AgMg(110) on B-ended ScB2(0001) (aluminium diboride structure)
functional: ML-r2SCAN+rVV10
remark: this method failed a lab check
work of separation: 3.38 J/m2